Machine-learning estimates for possibly hypothetical materials (not simulated directly):

[ML-r²SCAN+rVV10] RhSiO3 [R-3]: predicted derivative of the smallest direct gap with respect to ln V = -1.12 eV
[ML-DFT-r2SCAN] Sc7TiNb2N10 [P-1]: Young's modulus of elasticity = 423 GPa